Within ML-r²SCAN+rVV10, an Au (111) contact to ML HfS2 is found to have a work of adhesion W_adh for rigid separation of 0.53 J m⁻². Within ML-HSE06 with spin-orbit coupling where it matters, averaged at 300 K, over all directions, AgMg2AlSe3S (Cm) (carriers: holes) is found to have an average hole effective mass (HSE06) of 1.46 m_e. Within ML-r2SCAN, a Ni3Ge/3C-SiC (100) Schottky junction is found to have an interface energy of 1.44 J m⁻². Within ML-r2SCAN, the hafnium–sulfur anti-site defect pair in Hf2S (No. 194) (charge: 0) is found to have an energy required to interchange two atoms on nearby lattice sites of 7.94 eV. Cs2Na3TlO4 (No. 14) was studied in ML-r2SCAN, where its hole effective mass equals 9.0 m_e. Within ML-r²SCAN+rVV10 with HSE06 band edges, a graphite contact to ML Bi2Se3 (remark: this method failed a lab check) is found to have an electron barrier height of -0.61 eV. C14H8CuN8 (No. 9) was studied in ML-r²SCAN+rVV10, where its hole effective mass equals 14.6 m_e. Within ML-r2SCAN, a (11-20) slab of ThCo2Sn (No. 194) is found to have a work function φ of 3.80 eV. Ti4Al2In5 (No. 10) was studied in ML-r2SCAN, where its elastic shear modulus equals 64 GPa. Within ML-HSE06, Fr2Sb2(O2)F10 (No. 2) is found to have an estimated band gap E_g of 4.82 eV. Within ML-r²SCAN+rVV10, the Ca (001)/HfSi2 (101) interface (remark: this method failed a lab check) is found to have a work of separation of 1.98 J m⁻². Within ML-r²SCAN+rVV10, RbGa3Te4 (No. 10) is found to have a hole effective mass of 0.66 m_e. Within ML-r2SCAN, a (11-1) slab of Li10Au3Zn4GaAl2As10 (No. 5) is found to have a γ_surf of 0.51 J m⁻². Within ML-r²SCAN+rVV10 with HSE06 band edges, trigonal SrMg2As2 (10-11) on top of hexagonal MoSe2 (0001) is found to have a valence band offset (film relative to the substrate) of 0.95 eV. Within ML-HSE06, FeV(As2O7)2 (No. 1) is found to have an estimated band gap E_g of 3.08 eV. The silver–palladium anti-site defect pair in La6Pd2Ag (No. 162) (charge: 0) was studied in ML-r2SCAN, where its energy required to interchange two atoms on nearby lattice sites equals 0.02 eV.